Compound & Space group & Functional & Valence band DOS mass [m_0] \\
\hline
triclinic C$_{15}$H$_9$Cl$_2$NO$_3$ & #1 & ML-r²SCAN+rVV10 & 8.3 \\
orthorhombic Ag$_3$Hg$_2$Ga$_3$Te$_8$ & #47 & ML-r²SCAN+rVV10 & 0.86 \\